Properties predicted by machine learning

We ran ML-r2SCAN+U+rVV10 on triclinic InGeClF6 in P1 and found that its bulk over shear modulus is 1.59.

We ran ML-r2SCAN on Ac3CuFeSe7 in P63 and found that its bulk over shear modulus is 2.31.

When TbFe4Y4 in P42/nmc is calculated with ML-r2SCAN, the bulk over shear modulus is 2.44.

When Pd2Au2Sn in Imma is calculated with ML-r2SCAN, the bulk over shear modulus is 5.58.

When tetragonal Co10Sb3P2 in I-42d is calculated with ML-r2SCAN, the bulk over shear modulus is 2.09.

When Ca2OGe in Amm2 is calculated with ML-r2SCAN, the bulk over shear modulus is 1.61.

When tetragonal Li3Zn6Ge2Pd16Pt5 in P4/mmm is calculated with ML-r2SCAN, the bulk over shear modulus is 3.24.

We ran ML-r2SCAN on orthorhombic YNi2Zn in Pmma and found that its bulk over shear modulus is 2.23.

When orthorhombic Zn5Rh3 in Cmmm is calculated with ML-r2SCAN, the bulk over shear modulus is 2.65.

When PtNb3O6 in P63/mcm is calculated with ML-r2SCAN, the bulk over shear modulus is 2.80.

When YPdSn4Ga2 in P4/mmm is calculated with ML-r2SCAN, the bulk over shear modulus is 3.98.

We ran ML-r2SCAN on tetragonal Hf15ZnCu2Si12 in I4/mmm and found that its bulk over shear modulus is 1.63.